Machine-learning estimates, not calculations

1. cubic SrO(100)/C54 RuAl2(101) junction: surrogate r2SCAN+rVV10 work of separation W_sep 1.02 J m-2
2. Fd-3m MgCu2(100) on I4/mmm Ca4P2O(001): surrogate r2SCAN+rVV10 (remark: this method failed a lab check: work of separation) work of separation W_sep 1.38 J m-2
3. hexagonal MoP(10-10)/cubic LaZn(100) junction: surrogate r2SCAN+rVV10 work of separation W_sep 3.25 J m-2
4. interface between Sc(0001) and Si-terminated V3Si(111): surrogate r2SCAN+rVV10 (remark: this method has passed no lab check, and failed one on pairs that react) work of separation W_sep 3.57 J m-2
5. Pa-3 PtP2(100) on Fd-3m ZnFe2O4(100): surrogate r2SCAN+rVV10 work of separation W_sep 2.33 J m-2
6. D019 Ti3Al(0001)/rhombohedral AlF3(0001) junction: surrogate r2SCAN+rVV10 (remark: this method failed a lab check: work of separation) work of separation W_sep 1.75 J m-2
7. P63/mmc Tc(10-10) on P-1 CaGe2O5(100): surrogate r2SCAN+rVV10 (remark: this method failed a lab check: work of separation) work of separation W_sep 1.79 J m-2
8. cubic NbC(100)/cubic SrHg(110) junction: surrogate r2SCAN+rVV10 work of separation W_sep 1.36 J m-2
9. P63/mcm Nb5N6(0001) on P63/mmc NbSe2(0001): surrogate r2SCAN+rVV10 work of separation W_sep 2.16 J m-2
10. 4H-CdBr2(0001)/rhombohedral RbHoO2(0001) junction: surrogate r2SCAN+rVV10 work of separation W_sep 0.23 J m-2
11. P63/mmc Ti3AlC2(0001) on P63/mmc Hf(10-10): surrogate r2SCAN+rVV10 work of separation W_sep 3.81 J m-2
12. hexagonal Tc(10-10)/rhombohedral InF3(10-11) junction: surrogate r2SCAN+rVV10 (remark: this method failed a lab check: work of separation) work of separation W_sep 1.81 J m-2